1. Ca14Zn3In10Cu9 (Cm): ML-r²SCAN formation energy -0.36 eV/atom
2. amorphous Ga0.33Sn0.31In0.21W0.15O1.88: ML-r²SCAN (remark: a learned potential made the glass) static dielectric constant 13.7
3. amorphous Y51Al28Si21 oxynitride with 25% N: ML-r²SCAN (remark: a learned potential made the glass) formation energy -2.91 eV/atom
4. V5Si4 (P4_12_12), (110) face: an ML model of the study of adsorption in HSE06 (starting from r2SCAN+rVV10's structures) adsorption energy of Cl by HSE06 -1.84 eV
5. RaLu2O4 (Fd-3m), (311) face, from the bulk band edges: ML-r²SCAN ionization energy 4.03 eV
6. NdTa3O9 (P2_1/m): ML-r²SCAN mean electron effective mass 1.06 m_e
7. Si–Sr–Ti–O glass (27.9 at.% Si, 4.5 at.% Sr, 2.4 at.% Ti and 65.2 at.% O): an ML model of a learned potential density 2.53 g/cm³
8. YMg3Ag2Pb (P3): ML-r²SCAN shear modulus 21.8 GPa
9. InAmO3 (P-1): ML-r²SCAN static dielectric constant 18.9
10. tetragonal MgH2(100)/tetragonal InGaAs2(100) [zincblende (110)] heterojunction: ML-r2SCAN+rVV10 with HSE06 band edges valence offset (film less substrate) -2.77 eV
11. amorphous Se0.41Te0.3Ge0.29: ML-HSE (remark: a learned potential made the glass) predicted gap without tail states 1.71 eV
12. V(110)/GeO2(101) (rutile structure): ML-r2SCAN+rVV10 (remark: this method failed a lab check) work of separation 4.56 J/m²
13. Ga8Si3GeTe5S15 (P-3m1): ML-r2SCAN and r2SCAN+rVV10 electronic permittivity 6.19
14. Cs9Ca2Mg4Cl21 (P2_1/m): ML-r²SCAN static dielectric constant 7.1
15. AcAlSe3 (Pnma): ML-r2SCAN, over all directions mean electron effective mass 0.51 m_e
16. Hf2InN (P6_3/mmc), neutral missing N atom, N-rich chemical potentials: ML-r²SCAN formation energy 4.41 eV
17. amorphous Se62Na38 oxide: ML-r2SCAN+rVV10 (remark: a learned potential made the glass) density 3.77 g/cm³
18. Li4SnSe4 (P-421c), (211) surface: ML-r2SCAN+rVV10 ionization energy 5.51 eV
19. BiAlO3 (R3c), Be atom occupying an Al lattice site: an ML model of the study of a defect (r2SCAN, against HSE06's band edges, with one trapped carrier's self-interaction removed) (remark: further charges may be stable) defect's formation energy in mid-gap, under the growth that favours it 0.98 eV
20. Ta2NiO4Se2 (Pm): ML-r2SCAN+rVV10 formation energy -2.07 eV/atom
21. Sr2B2S5 (P1): ML-r2SCAN+rVV10 hole mass 1.64 m_e
22. Na3Np4O12 (C2/c): ML-HSE predicted band gap 2.65 eV
23. As2Te3 (Ama2), neutral As vacancy, As-rich: ML-r2SCAN+rVV10 formation energy 0.88 eV
24. amorphous Mg0.55Al0.34Si0.11O1.28: an ML model of a learned potential density 2.84 g/cm³
25. Cs2PaNpSe6 (Fm-3m): ML-r²SCAN bulk modulus 48.6 GPa
26. PtRuRhAl (F-43m): ML-r²SCAN (remark: without LO-TO splitting) highest zone-center phonon frequency 274 cm-1
27. KAgO (I-43m): ML-HSE electronic permittivity 3.41
28. TiAl(101)/ZnGa2O4(001) (spinel type): ML-r2SCAN+rVV10 (remark: this method failed a lab check) work of separation 1.95 J/m²
29. Ba2Al3GeRh3F26 (C2): ML-HSE electronic permittivity 2.36
30. Sr16Ga21Ge3Pd32 (Cmce), (130) face: ML-r²SCAN work function 3.20 eV
31. AuGaI4 (P2/c), missing Ga atom, Δμ at the growth limit of lowest defect ΔHf: ML-r2SCAN+rVV10 with HSE06 band edges (remark: further charges may be stable) formation energy with Fermi level in mid gap 1.25 eV
32. CaIr on amorphous Al2O3: ML-r²SCAN (remark: a learned potential made the glass; this method failed a lab check) effective work function 3.32 eV